Estimates for ideal, clean interfaces

Crystal & Method & Remark & Work of separation [J/m²] \\
\hline
film of TiO2 (100) [P42/mnm] on CaMg2N2 (0001) [P-3m1] & ML-predicted r2SCAN+rVV10 & - & 1 \\
film of CoPt (100) [P4/mmm] on Pd4S (001) [P-421c] & ML-predicted r2SCAN+rVV10 & - & 3.9 \\
film of Cu (110) [Fm-3m] on MoGe2 (101) [Pnma] & ML-predicted r2SCAN+rVV10 & - & 3.1 \\
film of YPt2 (111) [Fd-3m] on NbRh3 (111) [Pm-3m] & ML-predicted r2SCAN+rVV10 & - & 4.2 \\
K (110)/Ga2O3 (11−20) (corundum type) & ML-predicted r2SCAN+rVV10 & this method failed a lab check: a work of adhesion's change between two substrates & 1.1 \\
film of YAg (100) [Pm-3m] on SiO2 (001) [I-42d] & ML-predicted r2SCAN+rVV10 & this method failed a lab check: work of separation & 3.5 \\
Rh (111)/anti-CdI2-type Nb2C (0001) & ML-predicted r2SCAN+rVV10 & this method has passed no lab check, and failed one on pairs that react & 6 \\
film of Ag (100) [Fm-3m] on As2S3 (010) [P21/c] & ML-predicted r2SCAN+rVV10 & this method failed a lab check: work of separation & 0.7 \\
film of NiSi (001) [Pnma] on AgScO2 (11-20) [R-3m] & ML-predicted r2SCAN+rVV10 & this method failed a lab check: work of separation & 1.9 \\
Fd-3m LuIr2(111) on Pm-3m Cu3Au(111) & ML-predicted r2SCAN+rVV10 & - & 3.7 \\
film of Sn (101) [I41/amd] on ZrN (100) [Fm-3m] & ML-predicted r2SCAN+rVV10 & - & 1.4 \\
film of NbO (100) [Pm-3m] on Ti3InN (111) [Pm-3m] & ML-predicted r2SCAN+rVV10 & - & 3.7 \\
film of Pd3Sn (100) [Pm-3m] on PtTe (0001) [R-3m] & ML-predicted r2SCAN+rVV10 & - & 2 \\
film of TaB2 (10-11) [P6/mmm] on CoSi2 (110) [Fm-3m] & ML-predicted r2SCAN+rVV10 & - & 3.2 \\
Pm-3m VTc(111) on R-3c Al2O3(0001) & ML-predicted r2SCAN+rVV10 & this method failed a lab check: work of separation & 2.1 \\
film of Zn2PN3 (100) [Cmc21] on PtF4 (100) [Fdd2] & ML-predicted r2SCAN+rVV10 & - & 1.2 \\
film of YZn (100) [Pm-3m] on V2AlC (0001) [P63/mmc] & ML-predicted r2SCAN+rVV10 & - & 3.8 \\
film of YSe (100) [Fm-3m] on Pd7Se2 (001) [P21/c] & ML-predicted r2SCAN+rVV10 & - & 2.4 \\
film of HfIr3 (110) [Pm-3m] on Pd (110) [Fm-3m] & ML-predicted r2SCAN+rVV10 & - & 5.8 \\
film of CoGa (111) [Pm-3m] on InP (111)B [F-43m] & ML-predicted r2SCAN+rVV10 & this method failed a lab check: work of separation & 3.1 \\
film of FeB (110) [Pnma] on Mg (0001) [P63/mmc] & ML-predicted r2SCAN+rVV10 & - & 1.8 \\
film of AgCuS (010) [Cmcm] on LaYO3 (100) [Pnma] & ML-predicted r2SCAN+rVV10 & - & 0.8 \\
Cr (110)/tugarinovite-type MoO2 (100) & ML-predicted r2SCAN+rVV10 & this method has passed no lab check, and failed one on pairs that react & 2.8 \\
Imm2 Cu2GeTe3(010) on P42/ncm AuBr(001) & ML-predicted r2SCAN+rVV10 & this method failed a lab check: work of separation & 0.2 \\